These calculated values have been blurred a little, so none is exact

P_i with charge +1 in α-quartz SiO2 was studied in approximate r2SCAN (remark: The lowest form's or the saddle's largest moves, in the smaller cell and then in HSE06, add up to over 0.8 Å, so HSE06's value is less sure), where its migration enthalpy (along [0 0 1]) equals 0.98 eV. C on O's site next to Lu on Hf's site in monoclinic HfO2 was studied in approximate HSE06, where its energy released by the reaction C_O(+4) + Lu_Hf(-1) → C_O–Lu_Hf(+3) equals 1.09 eV.